To the reader: each result here is what a machine-learned model estimates the named functional would give, not a calculation or measurement. Some random noise has been added.

We consider the interface between TiN(001) and TiSi2(001) (C49 structure) containing C at an areal density of 10.5 nm^-2 (remark: not checked against measurements), for which the ML-predicted r2SCAN relaxed separation energy per unit area is 0.1 J/m².
For substitutional Na on the Al site immediately neighbouring a vacant Al site in zinc-blende AlAs, the ML-predicted HSE06 defect binding energy (pair and separate parts all uncharged, positive means bound) is 1.37 eV.
Checked the ML-predicted r2SCAN+rVV10 relaxed work of adhesion for Cu(001) in contact with litharge-type SnO(001) across an interface containing 12.2 atoms of N per square nanometre (remark: this method failed a lab check: a work of adhesion's change between two substrates) and got 0.3 J/m2.
The short answer is that the ML-predicted r2SCAN relaxed interfacial work of separation for Ag(111)/rutile-type OsO2(101) with an amount of Mn equivalent to 0.23 ML between film and substrate (remark: not checked against measurements) is 1.0 J/m².
According to ML-predicted r2SCAN, the interfacial dopant segregation energy for the B-on-Si substitution in the interfacial region of NbB (relaxed from COD 1511254)/Si(111) (remark: an idealized interface) equals -1.53 eV.
If you need the segregation energy (energy change on moving the dopant from inside the semiconductor to its most stable interface site) for Be at a site normally held by Si at the Ni2Ga3 (relaxed from COD 7221118)/Si(110) interface (remark: an idealized interface), ML-predicted r2SCAN gives -1.9 eV.
